NiPdF4 in P-1 | ML-r2SCAN+U shifted to the HSE06 gap | optical constant n at 589 nm 1.79
BaPdAl4 in Pmma | ML-DFT (r2SCAN) | elastic constant C66 65.3 GPa